Ir3Zr2Ge5 (Ibam, no. 72) | ML-DFT-r2SCAN | absorption of a small sphere in water (700 to 1350 nm) 4.71 μm²/μm³